# Approximate values from a learned model

When Ca2YFeO5 (P21/c) is calculated with ML-r2SCAN meta-GGA, the volume magnetization μ_0M is 0.001 T.
When Cu2Ge2MoF15 (P-1) is calculated with ML-r2SCAN meta-GGA, the volume magnetization μ_0M is 0.085 T.
We ran ML-r2SCAN meta-GGA on CoPt6Pd5 (P2/m) and found that its volume magnetization μ_0M is 0.371 T.
We ran ML-r2SCAN meta-GGA on Rb2Ho2MnO6 (P4_2/n) (remark: 4f moments left out) and found that its volume magnetization μ_0M is 0.007 T.
We ran ML-r2SCAN meta-GGA on VZn2Cu (P4/mmm) and found that its volume magnetization μ_0M is 0.005 T.
We ran ML-r2SCAN meta-GGA on Al2VZn2Fe15 (P-1) and found that its volume magnetization μ_0M is 1.733 T.
When CoRuAl2 (P4/mmm) is calculated with ML-r2SCAN meta-GGA, the volume magnetization μ_0M is 0.006 T.
We ran ML-r²SCAN+rVV10 on Mg7CdRe8F48 (R-3) and found that its volume magnetization μ_0M is 0.025 T.